# Values estimated by a neural network for real and hypothetical materials (not calculations)

We ran ML-r2SCAN+rVV10 on SnK8As4 [Fd-3m] (remark: without LO-TO splitting) and found that its highest optical phonon frequency at Γ is 193 cm⁻¹. We ran ML-r2SCAN meta-GGA on KH [Fm-3m] (remark: without LO-TO splitting) and found that its highest optical phonon frequency at Γ is 461 cm⁻¹. We ran ML-r2SCAN meta-GGA on SnAuSc [F-43m] (remark: without LO-TO splitting) and found that its highest optical phonon frequency at Γ is 203 cm⁻¹. When GaAsP2O6 [Pm] is calculated with ML-r2SCANh (remark: without LO-TO splitting), the highest optical phonon frequency at Γ is 1237 cm⁻¹.